Neural-network predictions for real and hypothetical materials (not calculations):

[ML-HSE06 on a learned potential's paths] C18H16O3 in P-1, H migration by the vacancy mechanism, charge: 2, path: the easiest: migration barrier = 0.7 eV